{"formula": "glassy Ga0.09Si0.25As0.19Se0.47", "xc": "ML-r2SCAN+D3", "remark": "a learned potential made the glass", "form. energy [eV atom⁻¹]": -0.26}
{"formula": "Eu2Nb2Ag2S7", "sg": "Fm-3m", "xc": "ML-r2SCAN+rVV10", "bulk modulus B0 [GPa]": 75}
{"formula": "V2Ta3Ge4", "sg": "P21/c", "case": "(100) surface", "xc": "an ML model of the study of adsorption in HSE06 (starting from r2SCAN's structures)", "H2O adsorption energy (HSE06) [eV]": -0.84}
{"formula": "glassy P0.76La0.24O2.26", "xc": "an ML model of a learned potential", "mass density (ρ) [g/cc]": 3.48}